Predictions of a model fitted to DFT for known or invented materials:

When Ag2MgCr2O8 (space group #38) is calculated with ML-r2SCAN, the vibrational Helmholtz energy A_vib at 1000 K is -267 meV per atom.

When ordered Mg0.2Cd0.8Te (space group #60) is calculated with ML-r2SCAN+rVV10, the vibrational Helmholtz energy A_vib at 1000 K is -535 meV per atom.

When Al2GeTe4 (space group #62) is calculated with ML-r2SCAN, the vibrational Helmholtz energy A_vib at 1000 K is -466 meV per atom.

We ran ML-r2SCAN+U on Mg4GaFeNi7O20 (space group #9) and found that its vibrational Helmholtz energy A_vib at 1000 K is -157 meV per atom.